Estimates, from a fitted model

Columns: ML-estimated refractive index n; ML-estimated fusion temperature [K]; ML-estimated band gap E_g [eV]; ML-estimated volume per atom [Å³]
AsH$_{4}$Zn$_{0.9}$Sr$_{0.1}$F$_{3}$: 1.6, 479, 5.25, 11.45
SbH$_{4}$PdNCl$_{8}$: 1.9, 381, 2.11, 20.4
NdH5CSe2IO8: 1.8, 710, 3.92, 13.85
TlCsSO$_{4}$: 1.7, 833, 4.71, 19.51
BeSiAs$_{2}$: 3.2, 1697, 1.70, 18.75
CdSi$_{3}$Cl$_{2}$O$_{14}$: 1.5, 664, 6.37, 14.59
H$_{4}$AsS$_{3}$N: 2.0, 459, 2.90, 15.31
Cs$_{2}$Ba$_{2}$S$_{3}$O$_{12}$: 1.6, 1117, 7.28, 17.26
Lu2Al4O9: 1.8, 2265, 6.70, 10.45
zinc tungsten oxide Zn$_{2}$W$_{3}$O$_{8}$: 2.5, 1635, 1.81, 11.05
europium indium oxide EuInO$_{3}$: 2.1, 2117, 3.16, 13.53
praseodymium hafnium oxide Pr$_{4}$HfO$_{8}$: 2.1, 2553, 4.32, 15.23
Mg$_{0.056}$Hf$_{0.056}$Al$_{0.888}$Pb$_{0.08}$N$_{0.92}$: 2.3, 2143, 3.91, 11.57
RbAl4NiF15: 1.4, 1180, 6.45, 12.26
potassium yttrium oxide KYO$_{2}$: 1.8, 2234, 6.05, 15.93
carbon diselenide: 2.2, 288, 3.09, 29.3
HgH$_{4}$NF$_{3}$: 1.6, 467, 4.61, 10.21
iron manganese aluminum oxide Fe$_{0.2}$Mn$_{0.8}$Al$_{2}$O$_{4}$: 1.8, 1996, 4.25, 9.92
calcium rhodium fluoride Ca$_{2}$RhF$_{7}$: 1.5, 1282, 3.55, 13.26
Bi$_{0.08}$Sb$_{0.92}$TeI: 4.1, 723, 1.06, 35.3
H$_{8}$CN$_{2}$Cl$_{6}$: 1.6, 341, 5.43, 14.25
CsScGe$_{3}$O$_{8}$: 1.7, 1654, 5.14, 15.27
MgCrH$_{2}$O$_{5}$: 1.8, 847, 2.76, 10.92
BaNi(CS$_{3}$)$_{2}$: 2.3, 1070, 2.05, 20.4
Na$_{0.03}$K$_{1.97}$Mg$_{2}$S$_{3}$O$_{12}$: 1.5, 1092, 7.77, 12.96
Ba2TiSnO6: 2.2, 2186, 3.26, 13.35
potassium cadmium bromide KCdBr$_{3}$: 1.8, 703, 4.05, 30.3
thallium(I) arsenate: 2.1, 821, 2.97, 20.0
Cu$_{3}$W$_{3}$SO$_{12}$: 2.4, 1089, 1.91, 12.50
lithium zinc fluoride LiZnF$_{3}$: 1.5, 1024, 7.84, 10.26
NaZnAgMoO$_{5}$: 2.0, 1032, 3.03, 13.76
Li$_{2}$Ni(CO$_{3}$)$_{2}$: 1.7, 1117, 4.43, 9.43